Output of a DFT surrogate for possibly hypothetical materials:

ML-r2SCAN, quasi-harmonic to first order run on rhombohedral YIn2O2 (space group R-3m, rhombohedral) finished: mean linear thermal expansion at 300 K by r2SCAN = 13 10⁻⁶/K
ML-r2SCAN+rVV10, quasi-harmonic to first order run on monoclinic silver antimony sulfide (space group C2/c, monoclinic) finished: mean linear thermal expansion at 300 K by r2SCAN = 16 10⁻⁶/K
ML-DFT (r2SCAN) run on cubic Ti3Sn14Ge2Ir9 (space group P-43m, cubic) finished: mean linear thermal expansion at 300 K = 9 ppm/K
ML-r2SCAN, quasi-harmonic to first order run on orthorhombic Sr5RuRh3O12 (space group Immm, orthorhombic) finished: mean linear thermal expansion at 300 K by r2SCAN = 9 10⁻⁶/K
ML-r2SCAN, quasi-harmonic to first order run on Pr18Cd8Cu4Pd39 (space group P-1) finished: mean linear thermal expansion at 300 K by r2SCAN = 13 10⁻⁶/K
ML-r2SCAN, quasi-harmonic to first order run on tetragonal NiCu5In2 (space group P4/mmm, tetragonal) finished: mean linear thermal expansion at 300 K by r2SCAN = 18 10⁻⁶/K
ML-DFT (r2SCAN) run on monoclinic Y3Pd2 (space group C2, monoclinic) finished: mean linear thermal expansion at 300 K = 12 ppm/K
ML-r2SCAN, quasi-harmonic to first order run on tetragonal Ca2Ni3CuGe4 (space group P-4m2, tetragonal) finished: mean linear thermal expansion at 300 K by r2SCAN = 14 10⁻⁶/K
ML-DFT (r2SCAN) run on hexagonal W2Ga5 (space group P6_3/mmc, hexagonal) finished: mean linear thermal expansion at 300 K = 10 ppm/K
ML-DFT (r2SCAN) run on BeS (space group F-43m) finished: mean linear thermal expansion at 300 K = 7 ppm/K
ML-DFT (r2SCAN) run on orthorhombic La4TaB8C2 (space group Immm, orthorhombic) finished: mean linear thermal expansion at 300 K = 7 ppm/K
ML-r2SCAN, quasi-harmonic to first order run on cubic Hf4Bi3 (space group I-43d, cubic) finished: mean linear thermal expansion at 300 K by r2SCAN = 12 10⁻⁶/K